GaAs/In0.6875Ga0.3125P, strained to GaP (001) was studied in ML-HSE06 with spin–orbit coupling (remark: this method failed a lab check), where its CBM of the second layer relative to the first layer equals -0.20 eV.